Machine-learning estimates, not calculations

Crystal  Method  Remark  W_sep [J/m^2]
P4/mcc NbTe4(100)/I-42m V3S(110) interface  ML-r2SCAN+rVV10  -  1.4
Al(001)–OsB2(110) interface  ML-r2SCAN+rVV10  this method has passed no lab check, and failed one on pairs that react  2.81
CoAl(110)–LaOCl(001) interface  ML-r2SCAN+rVV10  this method failed a lab check: a work of adhesion's change between two substrates  0.42
P-6m2 NbN(10-10)/Pnma SrNbO3(010) interface  ML-r2SCAN+rVV10  -  2.59
Amm2 BaTiO3(100) on Fm-3m PbS(100)  ML-r2SCAN+rVV10  -  1.45
Zn(0001)–Ta2O5(100) interface  ML-r2SCAN+rVV10  this method failed a lab check: a work of adhesion's change between two substrates  0.45
Fm-3m Rh(110)/Pm-3n V3Sb(100) interface  ML-r2SCAN+rVV10  -  5.72
Pnma Ru2Si(010)/P6/mmm TiB2(0001) interface  ML-r2SCAN+rVV10  -  6.04
Pnna BiTaO4(110)/Pna2_1 MgSiN2(100) interface  ML-r2SCAN+rVV10  -  1.6
Im-3m Ir3Ge7(110) on Fm-3m Al(100)  ML-r2SCAN+rVV10  -  2.38
Cmcm ZrSi2(021) on P4/mmm FePt(101)  ML-r2SCAN+rVV10  -  3.32
Fd-3m NdPt2(111)/Fm-3m Li2O(111) interface  ML-r2SCAN+rVV10  this method failed a lab check: work of separation  1.2
Pm-3m ScAl3(100) on P4/nmm TaMoN(001)  ML-r2SCAN+rVV10  -  1.8
P4/mmm TiAl(001)/P6/mmm YbSi2(11-20) interface  ML-r2SCAN+rVV10  -  3.16
In(101)–LaScO3(001) interface  ML-r2SCAN+rVV10  this method failed a lab check: a work of adhesion's change between two substrates  0.75
P4/mmm Sr2Nb5O9(001) on P4/nmm LaSF(001)  ML-r2SCAN+rVV10  this method failed a lab check: work of separation  1.39
I-42m Cu2WS4(001)/Pnma GdScO3(100) interface  ML-r2SCAN+rVV10  -  0.4
Fm-3m Co(100)/P6_3/mmc Ti2GaN(10-10) interface  ML-r2SCAN+rVV10  -  2.59
Im-3m K(100)/Fm-3m CeO2(110) interface  ML-r2SCAN+rVV10  this method failed a lab check: work of separation  0.82
P63/mmc Ti3Al(0001) on Pm-3m PrB6(111)  ML-r2SCAN+rVV10  -  3.89
Fm-3m ScB12(110)/P-31m Ta2N(10-10) interface  ML-r2SCAN+rVV10  -  4.52
Pn-3m SiC2N4(100)/Pbcn AlTaO4(010) interface  ML-r2SCAN+rVV10  -  1.23
P-6m2 NbN(10-10)/Pnma Sb2Se3(101) interface  ML-r2SCAN+rVV10  this method failed a lab check: work of separation  0.32
Cd(0001)–corundum-type Al2O3(01−12) interface  ML-r2SCAN+rVV10  this method failed a lab check: a work of adhesion's change between two substrates  0.56